Output of a DFT surrogate (not simulated directly):

When H at an interstitial site in SrTiSiO$_5$ in C2/c (growth conditions most conducive to defect formation) is calculated with ML-r2SCAN with HSE06 band edges (remark: further charges may be stable), the midgap formation energy is -0.26 eV.
When a Br-for-Se substitution in InGeSe in R$\bar{3}$m (growth conditions most conducive to defect formation) is calculated with ML-r2SCAN+rVV10 with HSE06 band edges (remark: further charges may be stable), the midgap formation energy is 0.50 eV.
When a Li-for-Zn substitution in CsLaZnTe$_3$ in Cmcm is calculated with an ML model of the study of a defect (r2SCAN, against HSE06's band edges, with one trapped carrier's self-interaction removed) (remark: further charges may be stable), the energy of formation of the defect with the Fermi energy at the gap centre, in the growth limit that favours it is -0.21 eV.
We ran ML-r2SCAN+rVV10 with HSE06 band edges on a N-for-P substitution in Sr$_3$P$_4$ in Fdd2 (growth conditions most conducive to defect formation) (remark: further charges may be stable) and found that its midgap formation energy is 1.71 eV.